Task: estimate the ML-r²SCAN result for Hf6In8Ga15Cu7 (Cmcm).
Answer: lowest plasmon 14.2 eV

Task: estimate the ML-r²SCAN result for Pd5Y2Zn2 (No. 123).
Answer: lowest plasmon 10.3 eV

Task: estimate the ML-r²SCAN result for PtRh3V12 (No. 47).
Answer: lowest plasmon 10.7 eV

Q: What does ML-r²SCAN give for ZrCu4ZnAl2 (R-3m)?
A: The lowest plasmon is 15.0 eV.

Task: estimate the ML-r²SCAN result for Ca4Fe5Hg5Sn6 (No. 111).
Answer: lowest plasmon 12.4 eV

Q: What does ML-r²SCAN give for Sc9Sn4Te8Y3 (No. 156)?
A: The lowest plasmon is 16.0 eV.

Task: estimate the ML-r²SCAN+rVV10 result for cerium ditelluride (No. 71).
Answer: lowest plasmon 15.1 eV

Task: estimate the ML-r²SCAN result for CoFe2Ni2Rh4 (No. 70).
Answer: lowest plasmon 11.2 eV